1. Cd(10-10)/1L-PtTe2 junction: ML-r2SCAN+rVV10 unrelaxed interfacial cleavage energy 0.52 J m-2